Surrogate-model predictions (not simulated directly):

ML-r2SCAN+rVV10 predicts that TaN(100) [Fm3̄m] covered by Co₂Si(001) [Pnma] (remark: this method failed a lab check) has an ideal work of separation of 3.1 J/m2.
ML-r2SCAN+rVV10 predicts that Im-3m V(110) on P-42m AgIn5Se8(001) (remark: this method failed a lab check) has an ideal work of separation of 2.8 J/m2.
ML-r2SCAN+rVV10 predicts that P63/mmc BaAgP(0001) on R-3 MgPdF6(0001) (remark: this method failed a lab check) has an ideal work of separation of 3.4 J/m2.
ML-r2SCAN+rVV10 gives P-3m1 SnS2(0001) on Fm-3m BaO(100) (remark: this method failed a lab check) an ideal work of separation of 0.4 J/m2.
ML-r2SCAN+rVV10 gives BaF₂(110) [Fm3̄m] covered by MgAg(100) [Pm3̄m] (remark: this method failed a lab check) an ideal work of separation of 0.6 J/m2.
ML-r2SCAN+rVV10 gives I4/mmm BaO2(001) on I4/mcm W2B(001) (remark: this method failed a lab check) an ideal work of separation of 4.9 J/m2.
ML-r2SCAN+rVV10 gives AlSb(100) [F4̄3m] covered by ScAl₃(110) [Pm3̄m], fit 4 (remark: this method failed a lab check) an ideal work of separation of 1.7 J/m2.
ML-r2SCAN+rVV10 gives HfW₂(100) [Fd3̄m] covered by W₂B(211) [I4/mcm] (remark: this method failed a lab check) an ideal work of separation of 5.8 J/m2.
ML-r2SCAN+rVV10 predicts that P42/nmc ZrO2(001) on I-43d Bi4Ge3O12(100) (remark: this method failed a lab check) has an ideal work of separation of 1.3 J/m2.
ML-r2SCAN+rVV10 gives Pm-3m KMnF3(110) on Fm-3m Ir(100), fit 2 (remark: this method failed a lab check) an ideal work of separation of 1.4 J/m2.
ML-r2SCAN+rVV10 predicts that TcP₃(100) [Pnma] covered by Te(101̄0) [P3₁21] (remark: this method failed a lab check) has an ideal work of separation of 0.9 J/m2.
ML-r2SCAN+rVV10 gives P4/nmm BiOF(001) on P42/nmc ZrO2(001) (remark: this method failed a lab check) an ideal work of separation of 1.1 J/m2.
ML-r2SCAN+rVV10 gives NbRuSb(110) [F4̄3m] covered by TbZn(110) [Pm3̄m] (remark: this method failed a lab check) an ideal work of separation of 2.9 J/m2.
ML-r2SCAN+rVV10 gives MgO(100) [Fm3̄m] covered by SrHg(100) [Pm3̄m] (remark: this method failed a lab check) an ideal work of separation of 0.4 J/m2.
ML-r2SCAN+rVV10 gives FeAl₆(111) [Cmcm] covered by Li(110) [Im3̄m] (remark: this method failed a lab check) an ideal work of separation of 1.7 J/m2.
ML-r2SCAN+rVV10 predicts that WSi₂(001) [I4/mmm] covered by Li₂S(110) [Fm3̄m] (remark: this method failed a lab check) has an ideal work of separation of 1.0 J/m2.
ML-r2SCAN+rVV10 predicts that ZnS(110) [F4̄3m] covered by SiC₂N₄(110) [Pn3̄m] (remark: this method failed a lab check) has an ideal work of separation of 0.4 J/m2.
ML-r2SCAN+rVV10 gives I4/mmm Hf3Te2(001) on I41/amd BaCu2O2(001) (remark: this method failed a lab check) an ideal work of separation of 0.6 J/m2.
ML-r2SCAN+rVV10 predicts that NiF₂(100) [P4₂/mnm] covered by LaSeF(101̄0) [P6₃/mmc] (remark: this method failed a lab check) has an ideal work of separation of 0.8 J/m2.
ML-r2SCAN+rVV10 predicts that Hf(0001) [P6₃/mmc] covered by Cu(111) [Fm3̄m] (remark: this method failed a lab check) has an ideal work of separation of 4.0 J/m2.
ML-r2SCAN+rVV10 predicts that P4/mmm TiAlN2(001) [rock salt (100)] on I41/amd Mg2NF(001) (remark: this method failed a lab check) has an ideal work of separation of 2.0 J/m2.
ML-r2SCAN+rVV10 predicts that Ba₂ZnSb₂(011) [Ibam] covered by InNbO₄(110) [P2/c] (remark: this method failed a lab check) has an ideal work of separation of 1.1 J/m2.
ML-r2SCAN+rVV10 predicts that AlGaN₂(100) [Pmc2₁] [wurtzite (11-20)] covered by MoO₃(100) [Pnma], fit 2 (remark: this method failed a lab check) has an ideal work of separation of 0.8 J/m2.
ML-r2SCAN+rVV10 predicts that SrHCl(001) [P4/nmm] covered by Al₅C₃N(0001) [P6₃/mmc] (remark: this method failed a lab check) has an ideal work of separation of 0.3 J/m2.